Source of all values: a machine-learned model estimating the named method's output, not calculations or measurements. Some random noise has been added.

For the Al_Si substitutional defect where Lu meets Si(001) (remark: an idealized interface), ML-estimated r2SCAN gives the segregation energy (dopant energy at the best interface site minus that inside the semiconductor) as -1.4 eV.
Question: For an extra Mn atom between lattice sites at the interface between RhSi (FeSi type) and Ge(001) (remark: an idealized interface), what is the segregation energy (final minus initial energy as the dopant leaves the semiconductor interior for the best interface site) in ML-estimated r2SCAN? Answer: -2.4 eV.
For Te at a site normally held by Si at the interface of SiGe(001) with an overlayer of Ru (hcp) (remark: an idealized interface), the ML-estimated r2SCAN segregation energy (dopant energy at the best interface site minus that inside the semiconductor) is about -1.7 eV.
The ML-estimated r2SCAN result for the best-site segregation energy (interface minus semiconductor interior) of Mg on a host lattice site placed at the PdSn3-on-Si(110) interface (remark: an idealized interface) is -2.5 eV.
The ML-estimated r2SCAN prediction for the best-site segregation energy (interface minus semiconductor interior) of the S interstitial at the Si(001) face beneath a layer of amorphous Ta0.7La0.3O2.2 (remark: an idealized interface; a learned potential made the glass) is -1.5 eV.
When Mg on the Si sublattice at the boundary between Si(001) and a film of amorphous Hf0.5Zr0.5O1.45N0.36 (remark: an idealized interface; a learned potential made the glass) is treated with ML-estimated r2SCAN, the interface segregation energy (referenced to the dopant inside the semiconductor, negative if the best interface site attracts it) is about -1.4 eV.
For the segregation energy (energy change on moving the dopant from inside the semiconductor to its most stable interface site) for Bi at a site normally held by Si at the Ni3Sb (relaxed from COD 1537947)/Si(001) interface (remark: an idealized interface), the ML-estimated r2SCAN value is -0.6 eV.
In the case of substitutional Zn at the junction of amorphous Lu0.8Ti0.2O1.6 and Si(001) (remark: an idealized interface; a learned potential made the glass), the segregation energy (final minus initial energy as the dopant leaves the semiconductor interior for the best interface site) from ML-estimated r2SCAN is -0.3 eV.
As for an extra W atom between lattice sites at the buried interface of Ti3Pd5 (relaxed from COD 1522190)-covered Si(110) (remark: an idealized interface), the interfacial dopant segregation energy with ML-estimated r2SCAN comes out at about -1.70 eV.
System: an interface between RhSi and Ge(110) containing a substitutional Si atom (remark: an idealized interface); functional: ML-estimated r2SCAN; interfacial segregation energy (energy at the preferred interface site, taking the semiconductor interior as zero): -0.4 eV.
With ML-estimated r2SCAN, the dopant segregation energy for an extra C atom between lattice sites where TiGe2 meets Si(111) (remark: an idealized interface) is about -2.1 eV.
The ML-estimated r2SCAN segregation energy (best interface site versus semiconductor bulk, negative values favour pile-up) for an interface between amorphous Al2Si2O7 and Ge(001) containing one Ti atom in an interstitial position (remark: an idealized interface; a learned potential made the glass) is -5.41 eV.
